Estimates, from a fitted model

# ML-estimated formation enthalpy [eV/atom]
MnAgS4, -0.43
Sr(AsF6)F, -2.95
NaPO2F2 (No. 63), -2.73
TbIO, -3.00
ordered K0.25Li0.75I, -1.49
AgAsSe, -0.09
K4Ni3F10, -2.66
PrZnNi2, -0.34
Gd6Y4O15, -3.85
B2 YPd, -0.86
GdMoP3, -0.92
MnBa2O4, -2.68
Cs2KYBr6 (No. 225), -2.19
FeI3, -0.30
Al2Pd, -0.65
Rb6Ca15Tl2As9F15, -2.52